- I$_{5}$La$_{3}$Se$_{2}$(010) surface (Pnma, orthorhombic): ML-r2SCAN+rVV10 ionization energy 6.2 eV